Surrogate-model predictions

compound; method; remark; work of separation [J/m2]
cubic TaN(100)/trirutile ZnSb₂O₆(100) interface; estimated r²SCAN+rVV10; this method failed a lab check: work of separation; 3.28
α-B₆O(101̄1)/tetragonal Cu₂ZnGeSe₄(101) interface; estimated r²SCAN+rVV10; -; 2.05